Estimated by a model fitted to DFT

| Crystal | Symmetry | Case | Theory | Result |
|---|---|---|---|---|
| hafnia | Pca21, No. 29 | complex formed by potassium at the hafnium position and nitrogen at an interstitial site (K_Hf–N_i) | ML-estimated DFT-HSE06 | Eb (K_Hf′′ + N_i•• -> (K_Hf-N_i)×, positive = bound) 2.26 eV |
| hexagonal gallium nitride | - | complex formed by carbon at the gallium position and yttrium at the gallium position (C_Ga–Y_Ga) | surrogate DFT-HSE06 | Eb (C_Ga•• + Y_Ga× -> (C_Ga-Y_Ga)••, positive = bound) 0.79 eV |